Neural-network predictions (not simulated directly):

Compound & Space group & Case & Functional & Remark & Result \\
\hline
Tl$_{2}$Cu$_{2}$SnTe$_{4}$ & Fmm2 & - & ML-r²SCAN & - & optical dielectric constant calculated with r2SCAN 16.2 \\
CaSnO3 & Pnma & interstitial Ca, in the growth that favours it most & ML-r2SCAN with HSE06 band edges & further charges may be stable & defect formation energy at mid-gap 3.06 eV \\
C$_{6}$H$_{14}$S$_{2}$Te & Cm & - & ML-HSE06 & - & predicted E$_{g}$ 3.63 eV \\
MnSn & P6$_{3}$/mmc & - & ML-r²SCAN & - & electron-phonon resistivity at 300 K 21.4 μΩ cm \\